Estimates for ideal, clean interfaces

| formula | theory | remark | result |
|---|---|---|---|
| P63/mmc TaS2(0001) on Fm-3m DyH2(111) | ML-predicted r2SCAN+rVV10 | - | work of interfacial separation 1.91 J/m^2 |
| hexagonal HfB<sub>2</sub> (0001)/cubic GaAs (110) junction | ML-predicted r2SCAN+rVV10 | this method failed a lab check: work of separation | work of interfacial separation 3 J/m^2 |
| orthorhombic LaScO<sub>3</sub> (100)/rhombohedral NaYS<sub>2</sub> (10-14) junction | ML-predicted r2SCAN+rVV10 | - | work of interfacial separation 1.04 J/m^2 |
| cubic V<sub>3</sub>Sb (100)/cubic BAs (111)A junction | ML-predicted r2SCAN+rVV10 | this method failed a lab check: work of separation | work of interfacial separation 3.14 J/m^2 |
| body-centered cubic Li (110)/hexagonal Pt<sub>2</sub>Si<sub>3</sub> (10-10) junction | ML-predicted r2SCAN+rVV10 | - | work of interfacial separation 2.15 J/m^2 |
| Al (001)/MoB<sub>2</sub> (01−12) | ML-predicted r2SCAN+rVV10 | this method has passed no lab check, and failed one on pairs that react | work of separation (WoS) 3.28 J/m^2 |
| hexagonal Mg (10-11)/TaN (10-10) [P-6m2] junction | ML-predicted r2SCAN+rVV10 | - | work of interfacial separation 1.82 J/m^2 |
| hexagonal Zr (10-11)/C49 ZrSi<sub>2</sub> (010) junction | ML-predicted r2SCAN+rVV10 | - | work of interfacial separation 4.52 J/m^2 |